{"formula": "Mg2Er on a BP (001) substrate", "xc": "ML-r2SCAN with HSE06 band edges", "remark": "this method failed a lab check; 4f levels left out", "electron barrier height [eV]": 0.81}